Machine-learning estimates, not calculations

HfO2 in Pca21, Al on Hf's site next to Nb on Hf's site | ML-hybrid DFT (HSE06) (remark: shallow levels aren't counted) | charge-state transition level (+1/0) referenced to the VBM 0.86 eV
4H-SiC in P63mc, Y on C's site next to interstitial H | ML-predicted hybrid DFT (HSE06) (remark: shallow levels aren't counted) | charge-state transition level (0/−1) referenced to the VBM 2.58 eV